CoLa deposited on amorphous HfO2, with 2 O/nm² at the interface by ML-r2SCAN meta-GGA (remark: a learned potential made the glass) -> rigid work of separation 2.92 J m⁻²
Sr6Y2Al4O15 (space group C2, no. 5), beryllium substitutional on aluminum, at the defect's most favorable μ limit by ML-r²SCAN with HSE06 band edges (remark: further charges may be stable) -> defect formation energy E^f for a mid-gap Fermi level 0.11 eV
melt-quenched amorphous In39Sb35Te26 by ML-r²SCAN+rVV10 (remark: a learned potential made the glass) -> E_form -0.11 eV atom⁻¹
LaNi9Si3 (space group C2/m, no. 12) by ML-r2SCAN meta-GGA -> formation energy -0.44 eV atom⁻¹
Fr2IrBr2F4 (space group I4/mmm) by ML-r²SCAN+rVV10 -> hole eff. mass 5.7 m_e
K2LiPdF6 (space group I4/mmm, no. 139) by ML-r2SCAN meta-GGA -> bulk modulus K 46.8 GPa
K2NpSnS4 (10-2) surface (space group P-1, no. 2) by ML-r2SCAN meta-GGA -> surface energy γ 0.26 J m⁻²
Ag2CuSiSe4 (space group Pmn2_1, no. 31) by ML-r²SCAN+rVV10 -> shear elastic modulus 12.9 GPa
MgIn2Ga2P4Se (space group R3m), neutral Se vacancy, Se-rich by ML-r²SCAN+rVV10 -> E_f 3.16 eV
P-3m1 Ti2O(01-11) on Immm Rb2PtS2(011) by ML-r²SCAN+rVV10 with HSE06 band edges (remark: this method failed a lab check) -> Schottky barrier height for electrons 0.35 eV
Pnna BiNbO4(010) on P42/nmc ZrO2(001) by ML-r²SCAN+rVV10 with HSE06 band edges -> VBO (film relative to the substrate) 2.02 eV
NaSnO(AsO4) (space group C2/c, no. 15), sodium monovacancy by ML-r²SCAN with HSE06 band edges (remark: further charges may be stable) -> trap level Et − Ev (0/−) 1.41 eV
body-centered tetragonal In (101) contact on pyrochlore La2Zr2O7 (110) by ML-r²SCAN+rVV10 with HSE06 band edges (remark: this method failed a lab check) -> Schottky barrier height for electrons 1.65 eV
amorphous Si74Ti19Al7 oxide by ML-r2SCAN meta-GGA (remark: a learned potential made the glass) -> static k value 5.19
HgZnO2 (01-12) surface (space group R-3m, no. 166), from the bulk band edges by ML-r2SCAN meta-GGA -> IP 5.82 eV
InGaSb2 (space group P-4m2, no. 115), nickel substitutional on indium by an ML model of the study of a defect (r²SCAN+rVV10, against HSE06's band edges) (remark: further charges may be stable) -> E_f(defect) at EF = (EV + EC)/2 for the most favorable chemical potentials 1.54 eV